Neural-network predictions (not simulated directly)

- amorphous SiO2/HfO2 with an oxide layer of Pa: ML-DFT (r2SCAN) (remark: a learned potential made the glass; this method failed a lab check; the HfO2 is largely crystalline) threshold shift -0.21 V
- Sr(PF6)2 (No. 115): ML-DFT (r2SCAN) formation energy -3.1 eV per atom
- ZnAlSbTe (R3m), Yb on Al's site, in the growth that favours it most: ML-r2SCAN+rVV10 with HSE06 band edges (remark: further charges may be stable) formation energy with Fermi level in mid gap 1.8 eV
- silver neptunium oxide AgNpO4 (No. 14): ML-DFT (r2SCAN) electronic permittivity 6.7
- crystalline Hf3TaN4 on an Al2O3 substrate: ML-DFT (r2SCAN) (remark: a learned potential made the glass; this method failed a lab check) effective work function 4.9 eV
- ZrSi contact on Cd2SeTe(001): ML-DFT (r2SCAN) interface energy 0.3 J/m²
- KLi2BN2 (No. 146), Fe on the Li site (FeLi): an ML model of the study of a defect (r2SCAN, against HSE06's band edges) (remark: further charges may be stable) defect's formation energy in mid-gap, under the growth that favours it 2.0 eV
- Mo, dilute-limit S incorporation: ML-DFT (r2SCAN) heat of solution from its element 1.2 eV
- β-Al0.75In0.5Ga0.75O3/β-Al0.25In0.25Ga1.5O3 heterojunction, strained to β-Ga2O3 (010): an ML model of a dielectric-dependent hybrid + spin-orbit coupling (remark: this method failed a lab check) electron barrier from the first layer into the second 0.0 eV
- Hg2ZnTe2S (No. 36), Zn vacancy (Va_Zn) diffusion, ion charge: 2, path: the easiest: ML-r2SCAN+rVV10 on a learned potential's paths migration barrier 1.0 eV
- rubidium sodium indium antimonide Rb2NaInSb2 (No. 72), temperature: 300: ML-r2SCAN+rVV10 mean lattice thermal conductivity with one isotope of each element at 300 K by the Boltzmann equation in r2SCAN 1.2 W/(m K)
- SiGe (Ge content 43.75%)/SiGe (Ge content 75%) heterojunction, strained to GaAs (110): ML-HSE06 + spin-orbit coupling (remark: this method failed a lab check) electron barrier from the first layer into the second 0.2 eV